Surrogate-model predictions

{"compound": "4H-SiC", "system": "Cl-on-C substitution paired with interstitial vanadium", "method": "estimated hybrid DFT (HSE06)", "binding energy (positive if they attract) (Cl_C(+3) + vanadium_i(+1) → Cl_C–vanadium_i(+4)) [eV]": -1.01}